{"compound": "Fm-3m PbS(100) on P-3m1 BaMg2P2(10-11)", "method": "ML-r2SCAN+rVV10 with HSE06 band edges", "conduction band offset ΔE_c (positive if lower in BaMg₂P₂) [eV]": -1.01}
{"compound": "MoNi3 on GaN(0001)", "method": "ML-r2SCAN with HSE06 band edges", "remark": "this method failed a lab check", "Φ_Bp [eV]": 2.00}